crystal	symmetry	theory	Debye-averaged speed of sound [km/s]
Mg2ScTaO6	P21/c	ML-r2SCAN+U	4.70
ScCu4Sn	F-43m	ML-DFT-r2SCAN	2.52
La2NbNi2Rh	P1, no. 1	ML-DFT-r2SCAN	2.02
Bi2Ge3Te6	R-3m, no. 166	ML-r2SCAN+rVV10	2.10
N4ScTa3	Cmmm, no. 65	ML-DFT-r2SCAN	4.07
AsPt3Ru4	Pmmm, no. 47	ML-DFT-r2SCAN	2.96
La3RuY4	Pmm2, no. 25	ML-DFT-r2SCAN	2.07
AsCrO6Sn	P-31c, no. 163	ML-r2SCAN+U	5.01
HfAu5As	P4/mmm	ML-DFT-r2SCAN	1.46
Al2NbNi4Sc	P4/mmm, no. 123	ML-DFT-r2SCAN	3.49
LaPdPtSi2	I-4m2, no. 119	ML-DFT-r2SCAN	2.80
sinoite (disilicon dinitride oxide)	-	ML-DFT-r2SCAN	6.48
Cu2Ga3Mn	P4/mmm, no. 123	ML-DFT-r2SCAN	2.38
Zn2TeSe	I-42d	ML-r2SCAN+rVV10	2.50
HgPt10V4	I422, no. 97	ML-r2SCAN+U	2.50
Ag5Ga16P8Rh35	Pbam, no. 55	ML-DFT-r2SCAN	2.97
Rb2Pt7Se18	P-1	ML-DFT-r2SCAN	1.69
Y3Ho3Ti16Ag6	Pmmn	ML-DFT-r2SCAN	2.77
Ba2La2Y3In5Pd3	P3m1	ML-DFT-r2SCAN	1.95
AuBi3Pd3Y2Zn7	P-4m2, no. 115	ML-DFT-r2SCAN	1.80
Ag2GeS3SeSr	P1, no. 1	ML-r2SCAN+rVV10	2.11
Ag2AlCeCr2Mn4	P2/m, no. 10	ML-DFT-r2SCAN	2.72
Ga2Ir4SnZr	P4/mmm, no. 123	ML-DFT-r2SCAN	2.51
CaLa2N2	P-3, no. 147	ML-DFT-r2SCAN	2.42
La6PSe5	C2/m, no. 12	ML-r2SCAN+rVV10	2.77
AsPd8Y2	Amm2, no. 38	ML-DFT-r2SCAN	2.36
AgAl3Ga3Zr3	Cm, no. 8	ML-DFT-r2SCAN	3.69
Ba2CaPd3Sb4	P-4m2	ML-r2SCAN+rVV10	2.11
Sb4Sn	I4/m, no. 87	ML-DFT-r2SCAN	2.11
LiBa2Cu3S5	C2/m	ML-DFT-r2SCAN	2.66
O3TeW2	P3m1, no. 156	ML-r2SCAN+rVV10	2.56
Ca3MgO4	R-3m, no. 166	ML-DFT-r2SCAN	5.46